Machine-learning estimates, not calculations

Crystal & Method & Remark & Result \\
\hline
cubic NbO(100) on a cubic ZrRu(110) substrate & surrogate r²SCAN+rVV10 & - & work per unit area to separate the interface into two free surfaces 3.76 J m-2 \\
Al(111) deposited on anti-rutile-type Ti$_{2}$N(111) & surrogate r²SCAN+rVV10 & this method has passed no lab check, and failed one on pairs that react & reversible work per unit area to separate the interface into two free surfaces 2.43 J m-2 \\
Fm-3m CoSi2(111) on P3121 IrGe4(0001) & surrogate r²SCAN+rVV10 & - & work per unit area to separate the interface into two free surfaces 3 J m-2 \\
fcc Co(110) on a trigonal Li$_{2}$CeP$_{2}$(0001) substrate & surrogate r²SCAN+rVV10 & this method failed a lab check: work of separation & work per unit area to separate the interface into two free surfaces 2.17 J m-2 \\